These calculated values have been blurred a little, so none is exact

Calculations on Al on Si's site next to N on O's site in alpha-quartz SiO2 [P3221] with approximate HSE06 (remark: the host may rearrange around Al_Si–N_O(+2)) yield an E_b (energy cost of separating the pair) for Al_Si• + N_O• → (Al_Si-N_O)•• of 2.86 eV.
With approximate HSE06, we obtain for Si-site Mg next to C-site P (MgSi–PC) in 4H-SiC an E_b (energy cost of separating the pair) for Mg_Si′ + P_C• → (Mg_Si-P_C)× of 0.57 eV.
With approximate HSE06, we obtain for F on O's site next to Ta on Hf's site in HfZrO4 [Pc] (an ordered alloy) an E_b (energy cost of separating the pair) for F_O• + Ta_Hf× → (F_O-Ta_Hf)• of 0.22 eV.
With approximate HSE06, we obtain for Al-site Ga next to a missing Al atom (GaAl–VAl) in aluminum nitride AlN (remark: Ga_Al–v_Al can rearrange into a lower defect; v_Al can rearrange into a lower defect) an E_b (energy cost of separating the pair) for Ga_Al× + V_Al′′′ → (Ga_Al-V_Al)′′′ of -0.28 eV.
Calculations on Se-site N next to Se-site N (NSe–NSe) in 2H-WSe2 with approximate HSE06 yield an E_b (energy cost of separating the pair) for neutral defects of 0.36 eV.
With approximate HSE06, we obtain for O-site S next to Cu at an interstitial site (S_O–Cu_i) in monoclinic HfO2 (remark: a level of S_O–Cu_i may be missing) an E_b (energy cost of separating the pair) for S_O× + Cu_i•• → (S_O-Cu_i)•• of 0.63 eV.
With approximate HSE06, we obtain for Zr-site Sr next to Zr-site Y (SrZr–YZr) in monoclinic ZrO2 [P2_1/c] (remark: the host may rearrange around Sr_Zr–Y_Zr(0); the host may rearrange around Sr_Zr(0)) an E_b (energy cost of separating the pair) for neutral defects of 0.4 eV.
Calculations on F at an interstitial site next to O at an interstitial site (F_i–O_i) in zinc-blende SiGe (long-range-ordered alloy) with approximate HSE06 (remark: F_i can rearrange into a lower defect) yield an E_b (energy cost of separating the pair) for Fermi energy at mid-gap of 0.87 eV.
With approximate HSE06, we obtain for O-site F next to H at an interstitial site (F_O–H_i) in O4 Si1 Zr1 [I4_1/amd] an E_b (energy cost of separating the pair) for F_O• + H_i• → (F_O-H_i)•• of -0.55 eV.
With approximate HSE06, we obtain for Zn-site Mg next to a native O interstitial (Mg_Zn–O_i) in indium gallium zinc oxide InGaZnO4 [P2/m] (long-range-ordered alloy) an E_b (energy cost of separating the pair) for Mg_Zn× + O_i′′ → (Mg_Zn-O_i)′′ of 0.27 eV.
With approximate HSE06, we obtain for Ga-site Be next to H at an interstitial site (Be_Ga–H_i) in gallium antimonide GaSb an E_b (energy cost of separating the pair) for Fermi energy at mid-gap of 0.44 eV.
Calculations on substitutional P next to substitutional P (PGe–PGe) in Ge with approximate HSE06 yield an E_b (energy cost of separating the pair) for P_Ge• + P_Ge• + 2 e⁻ → (P_Ge-P_Ge)× of 0.77 eV.
Calculations on In-site Si next to In-site Si (SiIn–SiIn) in CuAu-type InGaAs2 (long-range-ordered alloy) with approximate HSE06 yield an E_b (energy cost of separating the pair) for neutral defects of -0.09 eV.
With approximate HSE06, we obtain for substitutional Ga next to Cu at an interstitial site (Ga_Si–Cu_i) in Si an E_b (energy cost of separating the pair) for neutral defects of 0.88 eV.
With approximate HSE06, we obtain for F on S's site next to Nb on Mo's site in 2H-MoS2 [P63/mmc] an E_b (energy cost of separating the pair) for neutral defects of 1.18 eV.
Calculations on Cl on O's site next to interstitial O in α-Al2O3 [R-3c] with approximate HSE06 yield an E_b (energy cost of separating the pair) for Cl_O• + O_i• → (Cl_O-O_i)•• of 0.07 eV.